# Output of a DFT surrogate for known or invented materials

In8Al7ScP16 (No. 149) by ML-r²SCAN+rVV10 and r²SCAN -> elastic constant (C12) 56 GPa
CoTi2As2Se (No. 166) by ML-DFT (r2SCAN) -> elastic constant (C12) 67 GPa
Ca2MgIn6 (P-3m1) by ML-DFT (r2SCAN) -> elastic constant (C12) 33 GPa
Al14GaW (No. 38) by ML-DFT (r2SCAN) -> elastic constant (C12) 64 GPa
B4IrSi2 (No. 166) by ML-DFT (r2SCAN) -> elastic constant (C12) 138 GPa
ZnMg5Ni (No. 8) by ML-DFT (r2SCAN) -> elastic constant (C12) 34 GPa
Tc4Ge3 (No. 139) by ML-DFT (r2SCAN) -> elastic constant (C12) 164 GPa
AlWCo2 (No. 123) by ML-DFT (r2SCAN) -> elastic constant (C12) 83 GPa